Provenance: each value below was estimated by a machine-learned model emulating the named method, and none was calculated or measured. Some random noise has been added.

For the work of adhesion (energy per area to part the interface into relaxed surfaces, leaving the impurity where the energy is lower) for Ag (111) in contact with OsO2 (101) across an interface containing 0.62 ML of boron (remark: this method has passed no lab check, and failed one on pairs that react), the surrogate r2SCAN+rVV10 value is 1.00 J/m^2.
Note on tin occupying one Si site placed at the Ni5Ga3-on-Si (001) interface (remark: an idealized interface): dopant segregation energy (positive if the dopant prefers the semiconductor interior to every interface site) with surrogate r²SCAN is -0.4 eV.
Going by surrogate HSE06, the complex binding energy (energy cost of separating the pair) for neutral defects for the zinc-aluminum pair (Zn_{i}–Al_{i}) in diamond cubic silicon should be 0.8 eV.
At the surrogate HSE06 level, the pair binding energy (neutral defects, energy released on pairing) for the Pt_Si–Oᵢ center in zircon (O₄SiZr) is 1.2 eV.
For one phosphorus atom in place of a host Si atom at the plane of contact between Na and Si (110) (remark: an idealized interface), the interfacial dopant segregation energy expected from surrogate r²SCAN is about -1.8 eV.
The entry for a Li-for-B substitution neighboring H at an interstitial site (Li_B–H_i) in h-BN records the surrogate HSE06 pair binding energy (neutral pair from neutral constituents, > 0 is attractive) as 5.7 eV.
The surrogate r²SCAN value of the best-site segregation energy for gallium on a host lattice site at the plane of contact between Sc and SiGe (110) (remark: an idealized interface) is -0.94 eV.
The surrogate HSE06 value of the binding energy (positive if they attract) (between neutral defects) for Bi on O's site next to interstitial B in cubic Y2O3 (Ia-3) is 3.4 eV.
For aluminum at an interstitial site placed at the CoSi2-on-SiGe (001) interface (remark: an idealized interface), the surrogate r²SCAN segregation energy (best interface site versus semiconductor bulk, negative values favour pile-up) is -2.56 eV.
The surrogate r²SCAN segregation energy (best interface site versus semiconductor bulk, negative values favour pile-up) for selenium on the Si sublattice at the buried interface of NbIr (relaxed from COD 2310164)-covered SiGe (001) (remark: an idealized interface) is -1.8 eV.
Checked the surrogate r²SCAN segregation energy per atom (most stable interface position minus a position inside the semiconductor) for a substitutional gallium atom at the Ru/Si (110) interface (remark: an idealized interface) and got -1.0 eV.
The surrogate HSE06 number for the association energy (neutral pair from neutral constituents, isolated defects minus complex) of Bi on O's site next to N on O's site in anatase TiO2 (I41/amd) is 1.9 eV.
With the surrogate HSE06 functional, the binding energy Eb (neutral pair from neutral constituents, isolated defects minus complex) for a vacancy of Zn next to interstitial Ag in zinc-blende ZnS (F-43m) works out to about 5.4 eV.
Q: What is the surrogate r²SCAN segregation energy (final minus initial energy as the dopant leaves the semiconductor interior for the best interface site) for the tin-on-Si substitution where Hf5Ge3 meets Si (001) (remark: an idealized interface)? A: -0.4 eV.
Note on an overlayer of Pb (111) on RuB2 (110) with an amount of carbon equivalent to 1.40 ML at the buried interface (remark: not checked against measurements): relaxed work of separation (cost per unit area of detaching the film, with the impurity on the more favourable face) with surrogate r²SCAN is 0.5 J/m^2.
Based on surrogate r²SCAN, the relaxed work of separation (cost per unit area of detaching the film, with the impurity on the more favourable face) for Ir (001) bonded to LiYF4 (112) with 1.1e15 sulfur atoms per square centimetre in between (remark: not checked against measurements) is estimated at about 0.11 J/m^2.
